Estimates for ideal, clean interfaces

ML-estimated r²SCAN+rVV10 run on I-4 ZnGa2S4(100) on P4/nmm SnO(001) finished: separation work = 0.29 J/m²
ML-estimated r²SCAN+rVV10 run on ScNi2 (100) [Fd-3m] with a RhSi (111) [P213] overlayer finished: separation work = 4.22 J/m²
ML-estimated r²SCAN+rVV10 run on AlGaN2 (010) [Pmc21] [wurtzite (10-10)] with a FePt (100) [P4/mmm] overlayer (remark: this method failed a lab check: work of separation) finished: separation work = 2.15 J/m²
ML-estimated r²SCAN+rVV10 run on Pm-3m Sc3InN(100) on P-6m2 TaN(10-10) finished: separation work = 2.93 J/m²
ML-estimated r²SCAN+rVV10 run on ZnCr2O4 (100) [Fd-3m] with an Au (100) [Fm-3m] overlayer (remark: this method failed a lab check: work of separation) finished: separation work = 1.34 J/m²
ML-estimated r²SCAN+rVV10 run on LaCuO3 (01-12) [R-3c] with a SrNbO3 (100) [Pnma] overlayer finished: separation work = 5.55 J/m²
ML-estimated r²SCAN+rVV10 run on MgSiAs2 (110) [I-42d] with a RbHoO2 (10-11) [R-3m] overlayer finished: separation work = 1.08 J/m²
ML-estimated r²SCAN+rVV10 run on Cu2MgSiSe4 (010) [Pmn21] with a LaCd (100) [Pm-3m] overlayer (remark: this method failed a lab check: work of separation) finished: separation work = 1.99 J/m²
ML-estimated r²SCAN+rVV10 run on Pnma PtSi(100) on Fddd TiGe2(111) finished: separation work = 2.15 J/m²
ML-estimated r²SCAN+rVV10 run on LaScO3 (100)/Ni (001) interface (remark: this method failed a lab check: a work of adhesion's change between two substrates) finished: ideal work of separation (W_sep) = 1.79 J/m²
ML-estimated r²SCAN+rVV10 run on Si (100) [Fd-3m] with an AlAs (110) [F-43m] overlayer finished: separation work = 1.86 J/m²
ML-estimated r²SCAN+rVV10 run on LaCuO2 (01-12) [R-3m] with a Bi (0001) [R-3m] overlayer (remark: this method failed a lab check: work of separation) finished: separation work = 0.45 J/m²
ML-estimated r²SCAN+rVV10 run on Fm-3m ZrO2(111) on R-3m KLaO2(0001) finished: separation work = 0.36 J/m²
ML-estimated r²SCAN+rVV10 run on Bi2MgO6 (110) [P42/mnm] with a Ta (100) [Im-3m] overlayer (remark: this method failed a lab check: work of separation) finished: separation work = 8.54 J/m²
ML-estimated r²SCAN+rVV10 run on Ba3SiO5 (001) [I4/mcm] with a TiS3 (10-1) [P21/m] overlayer finished: separation work = 0.75 J/m²
ML-estimated r²SCAN+rVV10 run on CdSe (11-20) [P63mc] with a ZnAs (100) [Pbca] overlayer finished: separation work = 0.64 J/m²
ML-estimated r²SCAN+rVV10 run on BaSrTi2O6 (100) [I4mm] [perovskite (110)] with a Si3N4 (10-10) [P63/m] overlayer finished: separation work = 1.86 J/m²
ML-estimated r²SCAN+rVV10 run on P-6m2 MoC(11-20) on I41/amd YSi2(103) finished: separation work = 3.03 J/m²
ML-estimated r²SCAN+rVV10 run on Pm-3m VTc(110) on Pm-3m BaNbO3(100) finished: separation work = 2.62 J/m²
ML-estimated r²SCAN+rVV10 run on NbSe3 (001) [P21/m] with a Nb3Al2C (110) [P4132] overlayer finished: separation work = 2.18 J/m²
ML-estimated r²SCAN+rVV10 run on MgB4 (001) [Pnma] with a TaBO4 (110) [I41/amd] overlayer finished: separation work = 2.06 J/m²
ML-estimated r²SCAN+rVV10 run on VRh3 (110) [Pm-3m] with a Mg (0001) [P63/mmc] overlayer finished: separation work = 3.48 J/m²
ML-estimated r²SCAN+rVV10 run on TaC (110)/Cu (001) interface (remark: this method has passed no lab check, and failed one on pairs that react) finished: ideal work of separation (W_sep) = 3.67 J/m²
ML-estimated r²SCAN+rVV10 run on P-3m1 Sc2C(0001) on Pm-3m TmAu(110) finished: separation work = 2.37 J/m²